{"compound": "AuGa contact on silicon(001), with H segregated at the interface", "method": "ML-r2SCAN with HSE06 band edges", "remark": "this method failed a lab check", "electron barrier height [eV]": 0.64}
{"compound": "Ba2MgB2N4", "space_group": "R-3m", "system": "(02-21) surface", "method": "ML-r²SCAN", "specific surface energy [J/m^2]": 0.80}
{"compound": "Sn2Tl2PaNa3S9", "space_group": "P-43m, #215", "method": "ML-r²SCAN", "mh [m_0]": 1.46}
{"compound": "amorphous 71SiO2·20.6Al2O3·8.4Ta2O5", "method": "an ML model of a learned potential", "volumetric mass density [g/cm³]": 3.01}